# Neural-network predictions

We ran ML-HSE06 on AlSiO2N (space group #29) and found that its estimated band gap is 5.8 eV.
We ran ML-HSE06 on GeTaTe4 (space group #36) and found that its estimated band gap is 0.0 eV.
When KRb2Ta3Sb6O24 (space group #4) is calculated with ML-HSE06, the estimated band gap is 3.9 eV.
We ran ML-HSE06 on Gd3YNi2O12 (space group #55) and found that its estimated band gap is 1.7 eV.